Estimates from a network trained on simulations for known or invented materials (not simulated directly).

| Compound | Space group | System | Method | Remark | Result |
|---|---|---|---|---|---|
| Ra2DyNbO6 | P21/c | W_Nb | ML-HSE06 | further charges may be stable; 4f levels left out | (0/−1) defect level above the top of the valence band 4.2 eV |
| Mg3Zn28GeSe24S8 | C2 | - | ML-r2SCAN and r2SCAN+rVV10 | - | static dielectric constant ε_0 10 |
| amorphous Si48La47Ta5 oxynitride with 27% N | - | - | ML-r2SCAN | a learned potential made the glass | energy of formation -2.8 eV per atom |
| a-Ge0.83Si0.13Ti0.04O2 | - | - | ML-r2SCAN | a learned potential made the glass | static relative permittivity 5.5 |
| CdS0.625Se0.375/AlAs0.375Sb0.625 on GaSb(001) | - | - | ML-HSE06+SOC | this method failed a lab check | band offset CBM(AlAs0.375Sb0.625) − CBM(CdS0.625Se0.375) 1.0 eV |
| Ti2Cu3 | P4/nmm | - | ML-r2SCAN | - | α_V/3 at 300 K 10 10⁻⁶/K |
| LaCr7Ag21SbO29 | P4/nmm | - | ML-r2SCAN | - | free-carrier plasma frequency 1.1 eV |
| KTaO3/YLuO3 heterojunction grown on BaSnO3(001) | - | - | an ML model of a dielectric-dependent hybrid+SOC | this method failed a lab check | band offset CBM(YLuO3) − CBM(KTaO3) 2.9 eV |
| HgCd2Te3 | Cmc21 | N_Te | ML-HSE06 | further charges may be stable | (0/−1) defect level above the top of the valence band 0.0 eV |
| Zn2SnSiP4 | I-4 | B_Si | ML-HSE06 | further charges may be stable | (0/−1) defect level above the top of the valence band 0.0 eV |
| Cr(110)/monolayer arsenene junction | - | - | ML-r2SCAN+rVV10 | - | ideal work of separation (unrelaxed) 2.1 J m⁻² |
| amorphous SiO2/HfO2 interface modified by an oxide layer of 75 at.% Ce and 25 at.% Gd on a cation basis | - | - | ML-r2SCAN | a learned potential made the glass; this method failed a lab check; the HfO2 is largely crystalline | change in threshold voltage -0.48 V |
| MgSnN2 | Fd-3m | (111) facet | ML-r2SCAN | - | ionization energy 4.1 eV |
| P63/mmc Nb2GaC(0001) on R-3c CaCO3(10-14) | - | - | ML-r2SCAN+rVV10 with HSE06 band edges | this method failed a lab check | Φ_Bn 2.4 eV |
| TiBr4 | P21/c | - | ML-r2SCAN+rVV10 | - | electron effective mass m* 13 mₑ |
| amorphous As30Ge12Ga14S39Se5 | - | - | an ML model of a learned potential | - | mass density ρ_m 3.7 g/cm3 |
| Ta5Sc3O12 | P1 | - | ML-r2SCAN | - | average lattice thermal conductivity κ_L at 300 K without isotope scattering (Boltzmann transport equation, r2SCAN) 11 W/m-K |
| CaSi2S5 | C2/m | neutral Si vacancy, Si-rich | ML-r2SCAN+rVV10 | - | formation energy 3.3 eV |
| Mn2Ru(CN)6 | P-31m | - | ML-r2SCANh | without LO-TO splitting | highest-frequency Γ mode without LO–TO splitting 2221 cm^-1 |
| Hf6C2SN3 | C2/m | - | ML-r2SCAN | - | E_form -1.6 eV per atom |
| CoNiCu2 | R3m | Ni_Cu–Cu_Ni double antisite, charge: 0 | ML-r2SCAN | - | defect formation energy E_form of a closely spaced antisite pair -0.1 eV |
| Zr5In4C4 | P-3m1 | - | ML-r2SCAN | - | estimated bandgap 0.0 eV |
| BaCu2GeSe4 | P63mc | - | ML-r2SCAN | - | estimated bandgap 0.7 eV |
| V4ZnIn2GeO13 | Pc | - | ML-r2SCAN+rVV10 | - | shear modulus 77 GPa |